GaSe monolayer in contact with Cu₃Au(111) by ML-r²SCAN+rVV10 with HSE06 band edges (remark: this method failed a lab check) -> electron barrier 0.8 eV
ZrW₂(100) [Fd-3m]/PbO(100) [Pbcm] interface by ML-r²SCAN+rVV10 with HSE06 band edges (remark: this method failed a lab check) -> electron barrier 0.5 eV
(2 0 -1) NaCrHfS₄ surface (space group P2/m) by an ML model of the study of adsorption in HSE06 (starting from r²SCAN+rVV10's structures) -> adsorption energy of CO by HSE06 -0.5 eV
amorphous La₀.₆Al₀.₄O₁.₃/GaN interface by ML-r²SCAN with hybrid band edges (remark: a learned potential made the glass; this method failed a lab check) -> electron barrier 1.9 eV
GaAs₀.₂₅Sb₀.₇₅/In₀.₁₈₇₅Al₀.₆₂₅Ga₀.₁₈₇₅As₀.₆₈₇₅Sb₀.₃₁₂₅ on a (001) GaSb substrate by ML-HSE06 + spin-orbit coupling (remark: this method failed a lab check) -> hole barrier from the first layer into the second 0.4 eV
(1 1 1) La₃CrTiN₆ surface (space group Cm) by ML-GGA-PBEsol -> work function 2.9 eV
Ba₂AgCd (space group Amm2) by ML-r²SCAN -> predicted band gap 0.0 eV
Pt3Sn(111) on Sn-ended SrSnO3(010) (orthorhombic perovskite structure) by ML-r²SCAN+rVV10 with HSE06 band edges -> electron barrier 1.5 eV